Estimates for ideal, clean interfaces

Within ML-predicted r2SCAN+rVV10, R-3m LiPb(11-20) on Pm-3m KZnF3(110) (remark: this method failed a lab check: work of separation) is found to have a work of separation W_sep of 0.74 J/m².
Nb3S4(10-10) grown on YPd3(110) was studied in ML-predicted r2SCAN+rVV10, where its work of separation W_sep equals 2.01 J/m².
tetragonal HfO2(100) grown on SrCl2(110) was studied in ML-predicted r2SCAN+rVV10, where its work of separation W_sep equals 1.39 J/m².
Within ML-predicted r2SCAN+rVV10, Pd3Sn(110) grown on TbHg(100) is found to have a work of separation W_sep of 3.66 J/m².
Within ML-predicted r2SCAN+rVV10, bcc W(110) grown on Al2Ge2O7(110) (remark: this method failed a lab check: work of separation) is found to have a work of separation W_sep of 2.14 J/m².
Within ML-predicted r2SCAN+rVV10, Co2MnAl(111) grown on Pt(111) is found to have a work of separation W_sep of 4.99 J/m².
Within ML-predicted r2SCAN+rVV10, P-3m1 Ta2C(10-10) on P63/mmc Pt2Si3(0001) is found to have a work of separation W_sep of 4.39 J/m².
hexagonal Co(10-11) grown on hexagonal La(0001) was studied in ML-predicted r2SCAN+rVV10, where its work of separation W_sep equals 3.34 J/m².